{"formula": "ZrNi electrode on HfO2", "xc": "ML-r²SCAN", "remark": "a learned potential made the glass; this method failed a lab check", "effective work function of the metal on the dielectric [eV]": 3.57}
{"formula": "Y3Zr electrode on ZrO2, with 7 O/nm² at the interface", "xc": "ML-r²SCAN", "remark": "a learned potential made the glass; this method failed a lab check", "effective work function of the metal on the dielectric [eV]": 3.51}
{"formula": "Hf3Ni electrode on Al2O3, with 4.5 O/nm² at the interface", "xc": "ML-r²SCAN", "remark": "a learned potential made the glass; this method failed a lab check", "effective work function of the metal on the dielectric [eV]": 3.62}
{"formula": "Ti3Ni electrode on Al2O3", "xc": "ML-r²SCAN", "remark": "a learned potential made the glass; this method failed a lab check", "effective work function of the metal on the dielectric [eV]": 3.73}
{"formula": "largely disordered NiTa electrode on ZrO2", "xc": "ML-r²SCAN", "remark": "a learned potential made the glass; this method failed a lab check", "effective work function of the metal on the dielectric [eV]": 3.85}
{"formula": "Si3Ta electrode on HfSiO4", "xc": "ML-r²SCAN", "remark": "a learned potential made the glass; this method failed a lab check", "effective work function of the metal on the dielectric [eV]": 4.28}
{"formula": "Re3Fe electrode on Al2O3", "xc": "ML-r²SCAN", "remark": "a learned potential made the glass; this method failed a lab check", "effective work function of the metal on the dielectric [eV]": 4.29}
{"formula": "crystalline GaMo electrode on ZrO2", "xc": "ML-r²SCAN", "remark": "a learned potential made the glass; this method failed a lab check", "effective work function of the metal on the dielectric [eV]": 4.00}
{"formula": "MoMg on amorphous SiO2", "xc": "ML-r²SCAN", "remark": "a learned potential made the glass; this method failed a lab check", "effective work function of the metal on the dielectric [eV]": 3.36}
{"formula": "crystalline MoAlN2 electrode on ZrO2", "xc": "ML-r²SCAN", "remark": "a learned potential made the glass; this method failed a lab check", "effective work function of the metal on the dielectric [eV]": 3.65}
{"formula": "largely disordered Y3Pd electrode on HfO2, with 2 O/nm² at the interface", "xc": "ML-r²SCAN", "remark": "a learned potential made the glass; this method failed a lab check", "effective work function of the metal on the dielectric [eV]": 3.36}
{"formula": "PtSi electrode on HfO2", "xc": "ML-r²SCAN", "remark": "a learned potential made the glass; this method failed a lab check", "effective work function of the metal on the dielectric [eV]": 4.15}
{"formula": "largely disordered Al3Cd electrode on HfSiO4", "xc": "ML-r²SCAN", "remark": "a learned potential made the glass; this method failed a lab check", "effective work function of the metal on the dielectric [eV]": 3.86}
{"formula": "crystalline MoV electrode on Al2O3", "xc": "ML-r²SCAN", "remark": "a learned potential made the glass; this method failed a lab check", "effective work function of the metal on the dielectric [eV]": 4.14}
{"formula": "Be3Ti electrode on ZrO2, with 2 O/nm² at the interface", "xc": "ML-r²SCAN", "remark": "a learned potential made the glass; this method failed a lab check", "effective work function of the metal on the dielectric [eV]": 3.73}
{"formula": "Ir3Nb electrode on SiO2", "xc": "ML-r²SCAN", "remark": "a learned potential made the glass; this method failed a lab check", "effective work function of the metal on the dielectric [eV]": 4.53}
{"formula": "BaLu electrode on Al2O3", "xc": "ML-r²SCAN", "remark": "a learned potential made the glass; this method failed a lab check", "effective work function of the metal on the dielectric [eV]": 3.24}
{"formula": "Ru3Zn on amorphous ZrO2", "xc": "ML-r²SCAN", "remark": "a learned potential made the glass; this method failed a lab check", "effective work function of the metal on the dielectric [eV]": 4.27}
{"formula": "crystalline Pt3NbC4 electrode on Al2O3", "xc": "ML-r²SCAN", "remark": "a learned potential made the glass; this method failed a lab check", "effective work function of the metal on the dielectric [eV]": 4.61}
{"formula": "Y electrode on Al2O3", "xc": "ML-r²SCAN", "remark": "a learned potential made the glass; this method failed a lab check", "effective work function of the metal on the dielectric [eV]": 3.43}
{"formula": "Y3Bi electrode on Al2O3", "xc": "ML-r²SCAN", "remark": "a learned potential made the glass; this method failed a lab check", "effective work function of the metal on the dielectric [eV]": 3.34}
{"formula": "crystalline ReZr electrode on HfO2, with 2 O/nm² at the interface", "xc": "ML-r²SCAN", "remark": "a learned potential made the glass; this method failed a lab check", "effective work function of the metal on the dielectric [eV]": 3.63}
{"formula": "Pt3Cr on amorphous ZrO2", "xc": "ML-r²SCAN", "remark": "a learned potential made the glass; this method failed a lab check", "effective work function of the metal on the dielectric [eV]": 4.81}
{"formula": "Bi3Re on amorphous SiO2", "xc": "ML-r²SCAN", "remark": "a learned potential made the glass; this method failed a lab check", "effective work function of the metal on the dielectric [eV]": 4.00}